SrCr2F6 in C2/m; ML-r2SCAN+U (remark: without LO-TO splitting); highest-frequency Γ mode without LO–TO splitting: 507 cm^-1
Ti₂Ca₂Sr₃N₆ in C2/c, neutral titanium vacancy (VTi), Ti-rich limit; ML-r2SCAN meta-GGA; E_f: 8.26 eV
MgS₀.₅₆₂₅Se₀.₃₁₂₅Te₀.₁₂₅–In₀.₅₆₂₅Ga₀.₄₃₇₅As heterointerface, strained to InP (001); ML-HSE06 + SOC (remark: this method failed a lab check); electron barrier from MgS₀.₅₆₂₅Se₀.₃₁₂₅Te₀.₁₂₅ into In₀.₅₆₂₅Ga₀.₄₃₇₅As: -1.14 eV
InZrTe in P21/c, (10-1) surface; ML-r2SCAN meta-GGA; surface energy: 0.59 J/m²
SnLi₄Se₄(203) slab in Pnma, from the bulk band edges; ML-HSE06 hybrid DFT; ionization potential (IP): 5.94 eV
a-AlTiOx (Al:Ti = 53:47); ML-HSE06 hybrid DFT (remark: a learned potential made the glass); estimated bandgap with tail states: 4.18 eV
Cmcm ZrGe2(010) on F-43m GaP(110); ML-r2SCAN+rVV10 with HSE06 band edges (remark: this method failed a lab check); n-SBH: 1.37 eV
Dy3AgO6 in P-1; ML-r2SCAN meta-GGA; ion-clamped dielectric constant: 5.26